- B3 Ga7 in Pbam, #55: ML-r2SCAN plasma frequency 5.26 eV
- Co9 Hf1 Si8 Y1 in C2/m, #12: ML-r2SCAN plasma frequency 2.33 eV
- Al2 B2 Mn1 Mo2 in Cmmm, #65: ML-r2SCAN plasma frequency 2.94 eV
- Al4 Be1 Co1 Fe3 Pd2 in P-1, #2: ML-r2SCAN, from the Fermi surface mean plasma frequency 3.15 eV
- B2 Mg4 Mn3 Zn6 in P-4m2, #115: ML-r2SCAN plasma frequency 3.13 eV
- LaMgRh2Ge2 in P4mm: ML-r2SCAN plasma frequency 3.40 eV
- Ca6 Cu5 Ru1 in Aem2, #39: ML-r2SCAN plasma energy in r2SCAN 2.81 eV
- Al7 Ga6 Ti1 Y4 Zr5 in Pm, #6: ML-r2SCAN plasma frequency 2.26 eV
- Fe1 Ru6 V5 in I4/m, #87: ML-r2SCAN plasma frequency 3.38 eV
- Mg11 Rh1 Y1 in C2/m, #12: ML-r2SCAN plasma frequency 4.23 eV
- Ba2 Ge2 Zn15 in R-3m, #166: ML-r2SCAN plasma frequency 3.86 eV
- Ca2 La1 Rh1 Tc3 V6 in Cmcm, #63: ML-r2SCAN plasma frequency 2.54 eV
- Ag2 Al1 Zn5 in Pbam, #55: ML-r2SCAN plasma frequency 7.98 eV
- Al1 C2 Cr4 Cu1 in P-6m2, #187: ML-r2SCAN plasma frequency 2.07 eV
- Au1 Ge2 Ni1 Sr2 in P-6m2, #187: ML-r2SCAN plasma frequency 4.34 eV
- Sc2CuBiN in Cmc21: ML-r2SCAN plasma frequency 3.06 eV
- Au3 In1 Mg2 in P63/mmc, #194: ML-r2SCAN plasma frequency 5.76 eV
- Co1 Dy1 Ga5 in P4/mmm, #123: ML-r2SCAN plasma frequency 4.87 eV
- Co5 Pd1 in P21, #4: ML-r2SCAN plasma frequency 5.76 eV
- Ag2 Bi1 O3 in Pnna, #52: ML-r2SCAN plasma frequency 1.42 eV
- Mg8 Rh1 Sn2 in C2/m, #12: ML-r2SCAN plasma frequency 3.99 eV
- Cu2 O5 Sr2 in Pbam, #55: ML-r2SCAN plasma frequency 1.85 eV
- Ir2PtGa in I4/mmm: ML-r2SCAN plasma frequency 5.46 eV
- Co18 Ga5 Sm6 Ti2 in Cmc21, #36: ML-r2SCAN plasma frequency 1.63 eV